MoCoZn₂O₆ in Fm3̄m, cubic / ML-r2SCAN+U (remark: without LO-TO splitting) / highest phonon wavenumber at q = 0 (without LO–TO splitting) 814 cm-1
Mg₂SiTe₄PbSe in R3̄, rhombohedral / ML-r2SCAN+rVV10 (remark: without LO-TO splitting) / highest phonon wavenumber at q = 0 (without LO–TO splitting) 411 cm-1
La2SiAt2 in P-3m1 / ML-DFT-r2SCAN (remark: without LO-TO splitting) / highest phonon wavenumber at q = 0 (without LO–TO splitting) 236 cm-1
Sc3O2Se2 in R-3m / ML-DFT-r2SCAN (remark: without LO-TO splitting) / highest phonon wavenumber at q = 0 (without LO–TO splitting) 505 cm-1
In2O5 in I4/m / ML-r2SCAN+rVV10 (remark: without LO-TO splitting) / highest phonon wavenumber at q = 0 (without LO–TO splitting) 1003 cm-1
Mo₂BaO₆ in C2/m, monoclinic / ML-r2SCAN+U (remark: without LO-TO splitting) / highest phonon wavenumber at q = 0 (without LO–TO splitting) 775 cm-1
CsNaPdTe2 in Imm2 / ML-r2SCAN+rVV10 (remark: without LO-TO splitting) / highest phonon wavenumber at q = 0 (without LO–TO splitting) 208 cm-1
Sr₃B₂O₆ in I4/mmm, tetragonal / ML-PBE0 (remark: without LO-TO splitting) / highest phonon wavenumber at q = 0 (without LO–TO splitting) 1258 cm-1
BiYCs₂Te in Pbcm, orthorhombic / ML-DFT-r2SCAN (remark: without LO-TO splitting) / highest phonon wavenumber at q = 0 (without LO–TO splitting) 182 cm-1
Ti₂Ca₂SiO₈ in C2/m, monoclinic / ML-r2SCAN+U (remark: without LO-TO splitting) / highest phonon wavenumber at q = 0 (without LO–TO splitting) 909 cm-1
La₃BaAs₃S in I4/mmm, tetragonal / ML-DFT-r2SCAN (remark: without LO-TO splitting) / highest phonon wavenumber at q = 0 (without LO–TO splitting) 212 cm-1
CuCaTeSeO₆ in P1̄, triclinic / ML-DFT-r2SCAN (remark: without LO-TO splitting) / highest phonon wavenumber at q = 0 (without LO–TO splitting) 837 cm-1
barium hydride iodide in P4/nmm, tetragonal / ML-r2SCAN+rVV10 (remark: without LO-TO splitting) / highest phonon wavenumber at q = 0 (without LO–TO splitting) 853 cm-1
PrBiTe3 in R3m / ML-r2SCAN+rVV10 (remark: without LO-TO splitting) / highest phonon wavenumber at q = 0 (without LO–TO splitting) 151 cm-1
SrCuCS₃F₂ in Pbcm, orthorhombic / ML-DFT-r2SCAN (remark: without LO-TO splitting) / highest phonon wavenumber at q = 0 (without LO–TO splitting) 1387 cm-1
Ga₄Ge₃ in I4/mmm, tetragonal / ML-DFT-r2SCAN (remark: without LO-TO splitting) / highest phonon wavenumber at q = 0 (without LO–TO splitting) 233 cm-1
YbHfPaO6 in P21/c / ML-DFT-HSE06 (remark: without LO-TO splitting) / highest phonon wavenumber at q = 0 (without LO–TO splitting) 748 cm-1
Zn₆TlRb₃Cs₄Cl₁₈ in P2/m, monoclinic / ML-r2SCAN+rVV10 (remark: without LO-TO splitting) / highest phonon wavenumber at q = 0 (without LO–TO splitting) 358 cm-1
SnZnOC in P4/nmm, tetragonal / ML-DFT-r2SCAN (remark: without LO-TO splitting) / highest phonon wavenumber at q = 0 (without LO–TO splitting) 870 cm-1
Cs5TaO5 in C2/c / ML-DFT-r2SCAN (remark: without LO-TO splitting) / highest phonon wavenumber at q = 0 (without LO–TO splitting) 758 cm-1
NbTa2 in Fd-3m / ML-DFT-r2SCAN (remark: without LO-TO splitting) / highest phonon wavenumber at q = 0 (without LO–TO splitting) 211 cm-1
Sc2RhGa in P-1 / ML-DFT-r2SCAN (remark: without LO-TO splitting) / highest phonon wavenumber at q = 0 (without LO–TO splitting) 263 cm-1
GdB₂InO₆ in R3, rhombohedral / ML-r2SCAN+U (remark: without LO-TO splitting) / highest phonon wavenumber at q = 0 (without LO–TO splitting) 1248 cm-1
Sc2Ni2In in P4/mbm / ML-DFT-r2SCAN (remark: without LO-TO splitting) / highest phonon wavenumber at q = 0 (without LO–TO splitting) 243 cm-1